Predictions of a model fitted to DFT for possibly hypothetical materials (not first-principles results)

[ML-r2SCAN+U and HSE06] Ca2MnSbO6 (space group P1): electronic part of the relative permittivity (ε_el) = 4.1